Compound, Symmetry, Case, Theory, Remark, Result
Imm2 SrSi6N8(010) on 4H SiC(11-20), -, -, ML-r2SCAN+rVV10 with HSE06 band edges, -, valence offset (film less substrate) -0.79 eV
Ba3CdHf2O8, P-3m1, -, ML-HSE06 hybrid DFT, -, predicted band gap 4.92 eV
P21/c Pd7Se2(001) on R-3m Bi2Te2Se(0001), -, -, ML-r2SCAN+rVV10 with HSE06 band edges, this method failed a lab check, electron barrier -0.46 eV
La2Rh3CrAl4, #115, -, ML-r2SCAN meta-GGA, -, plasma frequency 2.96 eV
TiAs2Se2, R-3m, -, ML-DFT (PBEsol), -, bulk modulus 31.3 GPa
Gd3NbO7 (100) (Cmcm)/SiC (100) (F-43m) interface, -, -, ML-r2SCAN+rVV10, this method failed a lab check, work of separation 2.73 J/m²
Ti5Si4 (001) (P4_12_12)/Si (110) (Fd-3m) interface, -, -, ML-r2SCAN+rVV10, this method failed a lab check, work of separation 2.83 J/m²
PbTiO3/CaHf0.75Sn0.25O3 on SrTiO3(001), -, -, an ML model of a dielectric-dependent hybrid+SOC, this method failed a lab check, electron barrier from the first layer into the second 2.87 eV
Ag2CuSnS4, #121, -, ML-r2SCAN meta-GGA, -, shear modulus 15.8 GPa
NiVAsO6, #102, -, ML-r2SCAN+U and HSE06, -, static dielectric constant 29.9
Ca6Sb2AsP, #14, N_As center, ML-HSE06 hybrid DFT, further charges may be stable, transition level above valence band (+1/0) 0.02 eV
Na5InMo4O16, #15, -, ML-r2SCAN meta-GGA, -, hole mass 16.0 m_e
amorphous Co0.44Fe0.28P0.19C0.09 alloy, -, -, ML-r2SCAN meta-GGA, a learned potential made the glass, density 7.47 g/cm³
a-Si0.4Al0.39La0.21O1.7, -, -, ML-r2SCAN meta-GGA, a learned potential made the glass, predicted gap with tail states 4.33 eV
"interface of CdxMg1−xTe (x = 0.5) with MgTe, coherently strained to (110)-oriented CdTe", -, -, ML-HSE06+SOC, this method failed a lab check, electron barrier from the first layer into the second 0.52 eV
Mn2In2Se3S, #5, -, ML-r2SCAN meta-GGA, -, electron effective mass 0.45 m_e
"interface of AlxGa1−xSb (x = 0.0625) with In0.125Al0.875As0.625Sb0.375, coherently strained to (001)-oriented InP", -, -, ML-HSE06+SOC, this method failed a lab check, hole barrier from the first layer into the second 0.90 eV
amorphous Ta94Pb6 oxide, -, -, ML-r2SCAN+rVV10, a learned potential made the glass, formation energy -2.97 eV/atom
Ir2VO7, C2/c, -, ML-r2SCAN+rVV10, -, shear modulus 96 GPa
InAs (100) (F-43m) on BaSb2O6 (11-20) (P-31m), -, -, ML-r2SCAN+rVV10 with HSE06 band edges, -, valence offset (film less substrate) 3.53 eV
Ti3C2Cl2/monolayer GeSe contact, -, -, ML-r2SCAN+rVV10, -, unrelaxed work of separation 0.27 J/m²
NbIr/InAlP2 (001) metal-semiconductor junction, -, -, ML-r2SCAN meta-GGA, -, interface energy 0.57 J/m²
Zn2Be7S8, #115, -, ML-HSE06 hybrid DFT, -, predicted band gap 2.14 eV
a-Ga0.4W0.24Ge0.24In0.12O1.98, -, -, ML-r2SCAN+rVV10, a learned potential made the glass, formation energy -1.96 eV/atom